A fitted model's guesses for known or invented materials (not calculations)

ML-r2SCAN gives LaLuO6PbSr (space group Pc) a mean lattice thermal conductivity with one isotope of each element at 300 K by the Boltzmann equation in r2SCAN of 2.6 W/(m K).
ML-r2SCAN predicts that Ba3PuRe2N8 (space group P-3m1) has a mean lattice thermal conductivity with one isotope of each element at 300 K by the Boltzmann equation in r2SCAN of 2.7 W/(m K).